Formula  Symmetry  Method  Cohesive energy with SOC [eV/atom]
trigonal Ag3I2Br  P3m1  ML-r2SCAN+rVV10  2.50
orthorhombic BiMoS3  Amm2  ML-r2SCAN+rVV10  3.98
trigonal Y3Be2B4  P-3m1  ML-DFT (r2SCAN)  5.29
orthorhombic CaAuIn2Al  Imm2  ML-DFT (r2SCAN)  3.24
trigonal Hf10Al7  P-31m  ML-DFT (r2SCAN)  5.41
orthorhombic ordered Ba1.6Ca2.4BiAs2  Pmmn  ML-r2SCAN+rVV10  3.70
Mg12In3Co5Ir2  Immm  ML-DFT (r2SCAN)  2.95
Sr4Ga6O13  I-43m  ML-DFT (r2SCAN)  5.05
orthorhombic V3Ru3Rh2  Pmmm  ML-DFT (r2SCAN)  5.62
orthorhombic Ca3Ge7Si4  Imm2  ML-DFT (r2SCAN)  3.88
triclinic (C8H14N2)Cl2  P-1  ML-r2SCAN+rVV10  4.39
Sr2ZnSb2  R-3  ML-r2SCAN+rVV10  3.16
orthorhombic TiNi2Si  Cmcm  ML-DFT (r2SCAN)  5.25
orthorhombic Sr3Al2Sn3  Cmcm  ML-DFT (r2SCAN)  3.25
monoclinic Ba3Ir2C  C2/c  ML-DFT (r2SCAN)  4.68
rhombohedral CaCu3Te16Pt3Au  R-3m  ML-r2SCAN+rVV10  3.25
tetragonal Ga2CuIn  P4/mmm  ML-DFT (r2SCAN)  2.83
monoclinic Rh3Au7  C2/m  ML-DFT (r2SCAN)  4.02
rhombohedral Ca7La14Mn3Al29Cu7  R3m  ML-DFT (r2SCAN)  3.90
Ba2Sc2Sb3  C2/m  ML-r2SCAN+rVV10  4.09
rhombohedral Ca8PAs3Te4  R-3m  ML-r2SCAN+rVV10  3.98
orthorhombic Ca4RhIr2O10  Cmc21  ML-DFT (r2SCAN)  5.30
orthorhombic YbWMn4  Pbam  ML-DFT (r2SCAN)  3.72
Sr2Ir4Al3Ru  P-4m2  ML-DFT (r2SCAN)  5.23
tetragonal Tb2Y5Zn2Sb5  I4/mmm  ML-r2SCAN+rVV10  4.43
trigonal NaTlPdF6  P-31c  ML-DFT (r2SCAN)  3.32
tetragonal V4NbMo  P4/mmm  ML-DFT (r2SCAN)  5.10
Hf4Ru5Sn  P4/mmm  ML-DFT (r2SCAN)  6.51
rhombohedral Tl3Ni4SbTe10Se2  R-3m  ML-r2SCAN+rVV10  2.99
cubic MgRh3Be  Pm-3m  ML-r2SCAN+rVV10  4.82
tetragonal YbCu4Al8  I4/mmm  ML-DFT (r2SCAN)  3.91
monoclinic GdSc15O24  C2  ML-DFT (r2SCAN)  7.12